1. K2Cr4O13 in P21/c: ML-r2SCAN, of the electrons alone, at long wavelengths refraction index 1.79
2. Hf2PbN4 in P1: ML-r2SCAN estimated minimum direct band gap with spin-orbit coupling 1.11 eV